# Values estimated by a neural network for materials that may not exist

LiSnO(PO$_4$) (C2/c, #15) by ML-HSE → estimated band gap 5.29 eV
Si$_{20}$Sc$_2$O$_{13}$ (C2, #5) by ML-HSE → estimated band gap 1.40 eV
KGd3CaHfO8 (P-421m) by ML-HSE → estimated band gap 5.02 eV
Tl$_2$ThTe$_3$ (Fddd, #70) by ML-HSE → estimated band gap 1.54 eV
Ba$_3$SrGa$_3$Al$_3$O$_{12}$Te (R3, #146) by ML-HSE → estimated band gap 3.41 eV
FeGeS (P2$_1$/c, #14) by ML-HSE → estimated band gap 1.30 eV
Bi2O2(SO4) (C2/c) by ML-HSE → estimated band gap 4.06 eV
Ti2Sn3O10 (Cmm2) by ML-DD-r²SCANH with spin-orbit coupling → estimated band gap 4.21 eV
Cs$_2$SrBr$_3$Cl (Immm, #71) by ML-HSE → estimated band gap 5.65 eV
In$_3$SbTe$_6$ (P2$_1$/m, #11) by ML-HSE → estimated band gap 0.19 eV
Mg$_5$SeS$_4$ (Cmc2$_1$, #36) by ML-HSE06+D3 → estimated band gap 4.34 eV
MgPtF$_6$ (C2/m, #12) by ML-HSE → estimated band gap 4.60 eV
Ra$_2$AlAsS$_2$ (Pnma, #62) by ML-HSE → estimated band gap 1.96 eV
CuTiSn2S5 (Cmc21) by ML-HSE → estimated band gap 0.00 eV
MgBi$_5$N$_3$O$_{16}$ (Cmme, #67) by ML-HSE → estimated band gap 3.39 eV
KAg$_2$BiCl$_6$ (R3, #146) by ML-HSE → estimated band gap 3.86 eV
In2HfS5 (Pnma) by an ML model of an optimally tuned hybrid with spin-orbit coupling → estimated band gap 2.07 eV
BaSrCaCu$_4$Sn$_2$ (R3, #146) by ML-HSE → estimated band gap 0.00 eV
SrAlRhO$_4$ (Pnma, #62) by ML-HSE → estimated band gap 3.26 eV
Li$_2$BaSnO$_4$ (I$\bar{4}$2m, #121) by ML-HSE → estimated band gap 4.65 eV
Hf$_3$ZrNb$_2$Al$_2$ (P$\bar{6}$m2, #187) by ML-HSE → estimated band gap 0.00 eV
PH$_{22}$C$_{12}$ (Fd$\bar{3}$m, #227) by ML-HSE → estimated band gap 3.27 eV
Ba$_5$Hf$_3$TiO$_{13}$ (Amm2, #38) by ML-HSE → estimated band gap 4.39 eV
Fe$_2$MoO$_6$ (C2, #5) by ML-HSE → estimated band gap 3.38 eV
Be$_2$ZnMn$_3$O$_8$ (P2/m, #10) by ML-HSE → estimated band gap 1.99 eV
Sr$_2$CuBi$_2$ (Cmc2$_1$, #36) by ML-HSE06 with spin-orbit coupling → estimated band gap 0.00 eV
CsMg$_2$GeP$_3$ (Ama2, #40) by ML-HSE → estimated band gap 1.06 eV
Ba$_2$AlNbO$_6$ (R$\bar{3}$m, #166) by ML-HSE → estimated band gap 4.33 eV
Ca$_3$Cd$_2$P$_2$Se$_2$ (R$\bar{3}$m, #166) by ML-HSE → estimated band gap 2.14 eV
RaV6O11 (Cc) by ML-HSE → estimated band gap 1.42 eV
Cu$_2$Ni$_4$Te$_3$S$_3$ (Fmmm, #69) by ML-HSE → estimated band gap 0.00 eV
HfTiN$_2$ (Amm2, #38) by ML-HSE → estimated band gap 0.00 eV